formula  symmetry  theory  bulk modulus [GPa]
In₂Pd₂ScZr  R3m  ML-r2SCAN  111
Ba₃C₁₀Hf₂Si₄  Pma2  ML-r2SCAN  110
BiCa₂HfO₆  R3  ML-r2SCAN  130
Al₂GaNaRu₄Si  P4/nmm  ML-r2SCAN+rVV10  87
Co₂Ga₃Mg₉Pt₁₈Sr₆  Pnma  ML-r2SCAN  104
Li2Ni4O5  P-3m1  ML-r2SCAN+U  163
ThCu2  P6/mmm  ML-r2SCAN  102
Au2RuO5  P-1  ML-r2SCAN  51